# Output of a DFT surrogate for possibly hypothetical materials (not calculations)

| formula | symmetry | system | functional | remark | result |
|---|---|---|---|---|---|
| BaInBO3F2 | P6_3/m | neutral vacant F site, F-rich | ML-DFT (r2SCAN) | - | formation enthalpy 5.39 eV |
| Fe4In2PuSr4O18 | Cmmm | - | ML-r2SCAN+U | without LO-TO splitting | highest-frequency Γ mode without LO–TO splitting 707 cm⁻¹ |
| BiLa3O6 | P2_1/m | Cl substitutional on O | ML-DD-RSH-CAM | further charges may be stable | (+/0) level relative to the valence band maximum 3.70 eV |
| Ir4Ge5 | P21/m | - | ML-DFT (r2SCAN) | - | E_f -0.34 eV per atom |
| MgGe2Sb2S6 | P-3m1 | (10-13) surface | ML-r2SCAN+D4 | - | valence band maximum below the vacuum level 5.15 eV |
| rhombohedral Bi3Se4(0001)/half-Heusler YPtSb(100) stack | - | - | ML-r2SCAN+rVV10 | this method failed a lab check | work of separation 1.11 J/m² |
| Ia-3 Dy2O3(110) on C2/c SnNb2O6(100) | - | - | ML-r2SCAN+rVV10 with HSE06 band edges | 4f levels left out | valence-band offset (Dy2O3 minus SnNb2O6) -1.57 eV |
| NiMgSrP metallic glass (atomic ratio Ni:Mg:Sr:P = 49:32:9:10) | - | - | ML-DFT (r2SCAN) | a learned potential made the glass | formation energy per atom (E_form) -0.25 eV per atom |
| ordered Ge0.5Si0.5S2 | I-4 | Br substitutional on S | ML-r2SCAN with HSE06 band edges | further charges may be stable | (+/0) level relative to the valence band maximum 2.17 eV |
| Co2P2O7·2H2O | P2_1/c | - | ML-r2SCAN+U | without LO-TO splitting | highest-frequency Γ mode without LO–TO splitting 3624 cm⁻¹ |
| YAg in contact with β-Ga2O3(001) | - | - | ML-r2SCAN with HSE06 band edges | this method failed a lab check | electron barrier height -0.09 eV |
| AlSc2Tb2LaO9 | C2/m | - | ML-DFT (r2SCAN) | 4f levels left out | predicted band gap 4.31 eV |